1. HfCoCuGa (F$\bar{4}$3m, #216): ML-r2SCAN predicted band gap 0.00 eV